Surrogate-model predictions

1. ZB GaAs, complex of Fe incorporated on the Ga sublattice and Mg incorporated on the Ga sublattice (Fe_{Ga}–Mg_{Ga}): estimated DFT-HSE06 Eb (Fe_{Ga} (q = 0) + Mg_{Ga} (q = -1) -> (Fe_{Ga}-Mg_{Ga}) (q = -1), > 0 is attractive) 0.05 eV
2. wurtzite GaN (P63mc), As on N's site next to F on N's site: surrogate DFT-HSE06 Eb (As_{N} (q = 0) + F_{N} (q = +2) -> (As_{N}-F_{N}) (q = +2), > 0 is attractive) 0.21 eV
3. monoclinic HfO2 (P21/c), complex of P incorporated on the Hf sublattice and Sc incorporated on the Hf sublattice (P_{Hf}–Sc_{Hf}): estimated DFT-HSE06 Eb (EF at midgap, > 0 is attractive) 0.44 eV
4. 4H-SiC (P63mc), complex of O incorporated on the C sublattice and Sc incorporated on the Si sublattice (O_{C}–Sc_{Si}): ML-estimated DFT-HSE06 Eb (O_{C} (q = +1) + Sc_{Si} (q = -1) -> (O_{C}-Sc_{Si}) (q = 0), > 0 is attractive) 2 eV
5. rhombohedral perovskite LaAlO3, complex of Ga incorporated on the La sublattice and Ge incorporated on the La sublattice (Ga_{La}–Ge_{La}): ML-DFT-HSE06 Eb (Ga_{La} (q = +1) + Ge_{La} (q = +1) -> (Ga_{La}-Ge_{La}) (q = +2), > 0 is attractive) 0.39 eV
6. α-quartz GeO2 (P3121), complex of La incorporated on the Ge sublattice and Sc incorporated on the Ge sublattice (La_{Ge}–Sc_{Ge}): ML-DFT-HSE06 Eb (neutral defects, > 0 is attractive) 1.28 eV
7. alpha-Al2O3 (R-3c), Cl on O's site next to Li on Al's site: ML-estimated DFT-HSE06 Eb (EF at the VBM, > 0 is attractive) 1.18 eV
8. CuAu-I ordered In0.5Ga0.5As (P-4m2), complex of Cl incorporated on the As sublattice and an In interstitial (Cl_{As}–In_{i}), modeled as an ordered alloy: ML-predicted DFT-HSE06 Eb (neutral defects, > 0 is attractive) 0.84 eV
9. diamond cubic Si, complex of a Be interstitial and an O interstitial (Be_{i}–O_{i}): ML-predicted DFT-HSE06 Eb (EF at the VBM, > 0 is attractive) 0.57 eV
10. diamond (C), complex of a B substitutional and a Be interstitial (B_{C}–Be_{i}): surrogate DFT-HSE06 Eb (B_{C} (q = -1) + Be_{i} (q = +1) -> (B_{C}-Be_{i}) (q = 0), > 0 is attractive) 1.39 eV
11. m-ZrO2, complex of Y incorporated on the Zr sublattice and a missing Zr atom (Y_{Zr}–V_{Zr}): ML-predicted DFT-HSE06 Eb (Y_{Zr} (q = -1) + V_{Zr} (q = 0) -> (Y_{Zr}-V_{Zr}) (q = -1), > 0 is attractive) 0.34 eV
12. monoclinic Ga2O3, complex of W incorporated on the Ga sublattice and a Co interstitial (W_{Ga}–Co_{i}): surrogate DFT-HSE06 Eb (neutral defects, > 0 is attractive) 0.17 eV
13. 2H-MoS2 (P63/mmc), vacancy of Mo next to interstitial Co: estimated DFT-HSE06 Eb (neutral defects, > 0 is attractive) 2.22 eV
14. monoclinic indium gallium zinc oxide (InGaZnO4) (P2/m), complex of Si incorporated on the In sublattice and Sn incorporated on the In sublattice (Si_{In}–Sn_{In}), modeled as an ordered alloy: surrogate DFT-HSE06 Eb (neutral defects, > 0 is attractive) -0.28 eV
15. zinc-blende ZnSe (F-43m), La on Zn's site next to interstitial Mn: ML-DFT-HSE06 Eb (EF at the CBM, > 0 is attractive) 0.6 eV